Surrogate-model predictions

Within ML-estimated r2SCAN+rVV10, a Ca(001)/BaWO4(101) stack (remark: this method failed a lab check: a work of adhesion's change between two substrates) is found to have a work of separation of 0.8 J/m².

Within ML-estimated r2SCAN+rVV10, P4/mmm TiAl(101) on R-3m RbHoSe2(10-14) (remark: this method failed a lab check: work of separation) is found to have a work of separation of 1 J/m².